# Surrogate-model predictions for known or invented materials (not simulated directly)

When amorphous Ti2O3 on a WSe2 monolayer substrate is calculated with ML-r2SCAN with hybrid band edges (remark: a learned potential made the glass; this method failed a lab check), the electron barrier height is -0.12 eV.

When amorphous Hf0.9Al0.1O1.19N0.51 on monolayer WSe2 is calculated with ML-r2SCAN with hybrid band edges (remark: a learned potential made the glass; this method failed a lab check), the electron barrier height is 1.24 eV.

When amorphous Ga1O1.09N0.27 on 4H-SiC is calculated with ML-r2SCAN with hybrid band edges (remark: a learned potential made the glass; this method failed a lab check), the electron barrier height is -1.21 eV.

We ran ML-r2SCAN with hybrid band edges on amorphous Si0.6Sm0.4O1.8 on Ge (remark: a learned potential made the glass; this method failed a lab check; 4f levels left out) and found that its electron barrier height is 3.56 eV.